Estimates, from a fitted model

In₂SiPbSe₆: ML-estimated lattice thermal conductivity = 0.83 W/(m K)

Cs₂KInCl₆ possesses an ML-estimated highest phonon frequency of 287 cm-1.

Update: Ba₂HgSe₃ ML-estimated indentation hardness is 1.3 GPa.

Parameter used for PrYO₃ — ML-estimated bulk modulus B: 140 GPa

Right, the ML-estimated thermal conductivity of AgBiO2 is 0.044 W/(cm K).

If I recall correctly, CrSiB has an ML-estimated maximum zone-centre phonon frequency of 17.1 THz.

LaPd₂ has an ML-estimated elastic constant C44 of 36.6 gigapascals at room temperature.

The ML-estimated T_m of bromine monochloride (BrCl) has a value of 130 kelvin.

MnBr1.99Cl0.01's ML-estimated band gap is 5.51 electron-volts.

Furthermore, GdZn₄B₃O₁₀ exhibits an ML-estimated band gap of 3.11 eV.

Thanks — so C₄SPdCl₅O₃F₃ has an ML-estimated volume per atom of 18.74 Å³ per atom, right?

For Zr₂H₄Ru, the room-temperature ML-estimated volume per atom is 9.59 Å³ per atom.